Calculated results with some random noise added

## Ga2O3, C_i, q = 0, β-phase
approximate r2SCAN results
long-range migration barrier (along [0 1 0]): 1.78 eV

## polar orthorhombic HfO2, C_O-Ta_Hf pair
approximate HSE06 results
binding energy of the pair in charge state -1: 1.45 eV